Estimates, from a fitted model

ML-estimated zero-frequency dielectric constant
GeO$_{6}$SrW 17
Gd2Sc2Sb2O9 16
K2SnI6 9
Sr$_{3}$MgTiO$_{6}$ (space group No. 167) 15
Ba$_{3}$Nb$_{2}$CuO$_{9}$ (space group No. 164) 36
SrSb$_{2}$Se$_{4}$ 38
OsF4 (space group Cmmm) 6.0
HoBiO$_{3}$ 32
Y$_{2}$HfO$_{5}$ 13
Hf$_{3}$PbO$_{8}$ 20
HZnNbO$_{4}$ (space group No. 148) 13
La$_{6}$WO$_{12}$ 24
Ca$_{0.89}$Sr$_{0.11}$MnO$_{3}$ 39
BeAl0.9Sc0.1SiO5H 6.7
CaTi0.78Hf0.22O3 180
La$_{2}$MnCr$_{2}$Ni$_{2}$O$_{10}$ 19
CuI$_{2}$Cl$_{4}$ 6.2
LiNiAsO$_{4}$ 8
Ca$_{0.4}$Sr$_{0.6}$MnO$_{3}$ 38
Ca2CSe2O6 8
Eu2Mn2O7 (space group Fd-3m) 20
MgSr$_{2}$Si$_{2}$W$_{3}$O$_{16}$ 16
AsS2F 9
SrIr(SiO3)3 7.1
Rb$_{2}$GaSi$_{4}$BiO$_{12}$ (space group No. 15) 8
SrHf$_{0.19}$Ti$_{0.81}$O$_{3}$ 210
SrGeSeS2 10
LiCaVO$_{4}$ 9
CaMgP2S7 9
Sr2TbTaO6 26
NaGdPdO$_{3}$ 13
Ga$_{1.95}$Ti$_{0.05}$O$_{3}$ 12